Estimates, from a fitted model

For each compound: ML-estimated bulk modulus [gigapascals]; ML-estimated Debye temperature [K]; ML-estimated fusion temperature [kelvin]; ML-estimated rigidity modulus [GPa]
DyMn4P12 (Im-3, cubic): 140 630 1486 105
TmFeAs: 110 290 1819 54
Rb3Lu2AlTe2Se4: 28 170 1382 15.5
FeS0.0092Te0.9108: 34 190 1198 19.7
Co0.5Ni0.5C0.967 (Fm-3m, cubic): 230 580 1381 102
CuBi3: 39 120 541 12.5
Ag0.8Sb0.2: 80 180 870 20.6
BaZn(SiO3)2: 75 420 1598 41.5
Ca4Na2O21Si8: 80 560 1546 42.3
MgSe0.75S0.25: 65 390 1778 42.7
CaMoO5: 54 350 1311 26.9
PSnO4: 41 340 1012 28.0
Fe0.6601Mn0.2829O: 150 450 1692 51
Cs8Mg4TiCl20: 17 180 808 8.9
CaReH9 (P63/mmc): 29 370 667 20.8
LiCr(TiO3)2: 140 620 1869 79
SrNdO2Br: 70 290 1939 34.9
HfGaBi: 90 210 1271 41.4
SiZrO: 180 610 2123 118
Eu0.98As0.02Pd3B0.48: 130 220 1503 41.6
Be2FeH6: 80 770 939 63
CrSeCl: 23 250 1112 19.0
V0.97Sb1.97Bi0.03 (I4/mcm, tetragonal): 90 250 1229 38.0
NaBGe3O8: 80 480 1328 43.9
CaTc2O8 (P31m, trigonal): 24 280 837 15.6
TlFeH4: 34 230 560 19.1
SrAsSe2F: 32 200 919 16.9
Mn2C: 180 530 1650 102
Zr2Tl2O7: 180 420 1788 77
Sn2Ge (Fm-3m, cubic): 56 210 557 21.8
Bi12Cr4K: 38 130 767 14.4
Mn3Al2(GeO4)3: 170 610 1764 85